Surrogate-model predictions

At the ML-estimated r2SCAN+rVV10 level, I4/mmm TiAl3(112) on R-3m As(0001) shows a work of separation of 1.01 J/m².
According to ML-estimated r2SCAN+rVV10, antifluorite Rh2P (110) on CrB-type NiB (010) has a work of separation of 2.82 J/m².
According to ML-estimated r2SCAN+rVV10, NaCl-type ThGe (100) on cubic PbSe (110) (remark: this method failed a lab check: work of separation) has a work of separation of 1.1 J/m².
According to ML-estimated r2SCAN+rVV10, Pmn21 AgCd2GaS4(110) on Fm-3m CaO(100) has a work of separation of 0.48 J/m².
At the ML-estimated r2SCAN+rVV10 level, hexagonal AuSn (10-11) on C15 LuIr2 (110) shows a work of separation of 3.13 J/m².
At the ML-estimated r2SCAN+rVV10 level, orthorhombic Pd2B (101) on β-K2SO4 (100) (remark: this method failed a lab check: work of separation) shows a work of separation of 0.44 J/m².
At the ML-estimated r2SCAN+rVV10 level, wurtz-stannite AgCd2GaS4 (010) on cubic CaO (100) shows a work of separation of 0.63 J/m².
At the ML-estimated r2SCAN+rVV10 level, hexagonal Nb3Te4 (10-10) on B2 YAg (100) shows a work of separation of 2.16 J/m².
At the ML-estimated r2SCAN+rVV10 level, a film of Pd (001) on fluorite-type SrF2 (110) (remark: this method failed a lab check: a work of adhesion's change between two substrates) shows a work of separation of 0.64 J/m².
According to ML-estimated r2SCAN+rVV10, bcc Mo (111) on orthorhombic ScGe (001) has a work of separation of 3.43 J/m².
According to ML-estimated r2SCAN+rVV10, Fm-3m TiC(100) on Pca21 HfO2(100) (remark: this method failed a lab check: work of separation) has a work of separation of 1.98 J/m².
According to ML-estimated r2SCAN+rVV10, F-43m GaN(110) on P21/c La2Si2O7(011) has a work of separation of 0.99 J/m².
According to ML-estimated r2SCAN+rVV10, fcc Al (111) on bcc Na (110) has a work of separation of 0.91 J/m².
At the ML-estimated r2SCAN+rVV10 level, C15 YPt2 (111) on tetragonal Ti4O5 (001) shows a work of separation of 2.64 J/m².
At the ML-estimated r2SCAN+rVV10 level, orthorhombic SrRuO3 (010) on cubic Si (100) (remark: this method failed a lab check: work of separation) shows a work of separation of 3.2 J/m².
According to ML-estimated r2SCAN+rVV10, P6422 TaSi2(10-10) on Pnma LaScO3(100) (remark: this method failed a lab check: work of separation) has a work of separation of 1.81 J/m².